a-Hf0.44Al0.32Ba0.24O1.42N0.12 / ML-r2SCAN+rVV10 (remark: a learned potential made the glass) / modulus of elasticity: 94 GPa
a-Se52Sb28Ca20 / ML-r2SCAN+rVV10 (remark: a learned potential made the glass) / modulus of elasticity: 27.1 GPa
a-In2O3-SnO2-SrO (38.9 mol% In2O3 and 16.7 mol% SrO, balance SnO2) / ML-r2SCAN+rVV10 (remark: a learned potential made the glass) / modulus of elasticity: 104 GPa
a-B2O3-Al2O3-MgO (21.7 mol% Al2O3 and 11.3 mol% MgO, balance B2O3) / ML-r2SCAN+rVV10 (remark: a learned potential made the glass) / modulus of elasticity: 49.5 GPa
a-As53Te34Ge13 / ML-r2SCAN+rVV10 (remark: a learned potential made the glass) / modulus of elasticity: 23.6 GPa
amorphous Si83Al17 oxynitride with 43% N / ML-r2SCAN+rVV10 (remark: a learned potential made the glass) / modulus of elasticity: 155 GPa
a-Si0.7Ta0.3O0.59N1.04 / ML-r2SCAN+rVV10 (remark: a learned potential made the glass) / modulus of elasticity: 160 GPa
Zr32Co25Ni23Fe20 metallic glass / ML-DFT (r2SCAN) (remark: a learned potential made the glass; the modulus is about 15% above a fully relaxed glass's) / modulus of elasticity: 111 GPa
a-SiO2-Al2O3-MgO-Lu2O3 (18.4 mol% MgO, 10.3 mol% Al2O3 and 4.6 mol% Lu2O3, balance SiO2) / ML-r2SCAN+rVV10 (remark: a learned potential made the glass) / modulus of elasticity: 86 GPa
a-Ga50Se22Ge15Te13 / ML-r2SCAN+rVV10 (remark: a learned potential made the glass) / modulus of elasticity: 56 GPa
a-SiO2-WO3 (26 mol% WO3, balance SiO2) / ML-r2SCAN+rVV10 (remark: a learned potential made the glass) / modulus of elasticity: 50.7 GPa
amorphous Si92La8 oxynitride with 72% N / ML-r2SCAN+rVV10 (remark: a learned potential made the glass) / modulus of elasticity: 187 GPa
amorphous GeO2-doped Bi2O3 (16.5 mol% GeO2) / ML-r2SCAN+rVV10 (remark: a learned potential made the glass) / modulus of elasticity: 42.5 GPa
a-Zr0.7N0.3 / ML-DFT (r2SCAN) (remark: a learned potential made the glass; the modulus is about 15% above a fully relaxed glass's) / modulus of elasticity: 139 GPa
amorphous Zn69Hf20Pd11 oxide / ML-r2SCAN+rVV10 (remark: a learned potential made the glass) / modulus of elasticity: 100 GPa
a-B2O3-MgO-ZnO (33.6 mol% MgO and 32.2 mol% ZnO, balance B2O3) / ML-r2SCAN+rVV10 (remark: a learned potential made the glass) / modulus of elasticity: 76 GPa